Surrogate-model predictions

Formula & Space group & System & Theory & Remark & Result \\
\hline
monoclinic HfO2 & P21/c & N on O's site next to N on O's site & ML-HSE06 & - & complex binding energy for total charge -2 -0.29 eV \\
alpha-Al2O3 & R-3c & nearest-neighbor pair of an extra, interstitial H atom and B substituting for Al & estimated HSE06 & shallow levels aren't counted & +2/+1 charge-state transition energy above the VBM 0.19 eV \\
4H-SiC & P63mc & C monovacancy paired with Lu substituting for Si at nearest-neighbour distance & surrogate HSE06 & - & defect-pair binding energy for Lu_Si(-1) + v_C(+2) → Lu_Si–v_C(+1) 3.31 eV \\